Compound  Method  Remark  Ideal work of separation (W_sep) [J/m²]
Fd-3m Ge (111) covered by P21/c As2Se3 (010)  ML-r²SCAN+rVV10  this method failed a lab check  0.85
R3m CsGeI3(11-20) on Pnma NaMgF3(010)  ML-r²SCAN+rVV10  this method failed a lab check  0.21
P63/m Nb3S4 (10-10) covered by Fm-3m KI (110)  ML-r²SCAN+rVV10  this method failed a lab check  0.60
Fm-3m LiI (100) covered by P63/mmc TiSe (10-10)  ML-r²SCAN+rVV10  this method failed a lab check  0.28
Pnma BaCO3 (001) covered by Pm-3m TiRu (111)  ML-r²SCAN+rVV10  this method failed a lab check  1.06
I4/mcm Mo5Si3 (110) covered by P-3m1 TiTe2 (0001)  ML-r²SCAN+rVV10  this method failed a lab check  1.46
R-3m Sb2Te3 (0001) covered by R-3m B13C2 (01-15)  ML-r²SCAN+rVV10  this method failed a lab check  1.34
Cmc21 BaZnF4 (110) covered by Fddd BaAu2P4 (001)  ML-r²SCAN+rVV10  this method failed a lab check  0.70
P63/mmc Lu (10-11) covered by Pmn21 AgCd2GaS4 (100)  ML-r²SCAN+rVV10  this method failed a lab check  2.98
R-3m CuAlO2 (01-12) covered by I4/mmm CaO2 (001)  ML-r²SCAN+rVV10  this method failed a lab check  0.71
P4/mcc TaTe4 (110) covered by Imma Zn2SnO4 (100) [spinel (110)]  ML-r²SCAN+rVV10  this method failed a lab check  0.72
R-3m B13C2(0001) on I4/mcm Ni2B(101), fit 4  ML-r²SCAN+rVV10  this method failed a lab check  4.63
F-43m CdS (100) covered by Pca21 ZrO2 (110)  ML-r²SCAN+rVV10  this method failed a lab check  1.00
P-6m2 WC(10-10) on P213 CoSi(100)  ML-r²SCAN+rVV10  this method failed a lab check  3.82
Fm-3m SnF3 (110) covered by Fm-3m Cs2GeF6 (111)  ML-r²SCAN+rVV10  this method failed a lab check  0.21
I4/mmm NbPd3(101) on I23 Bi12GeO20(110)  ML-r²SCAN+rVV10  this method failed a lab check  3.05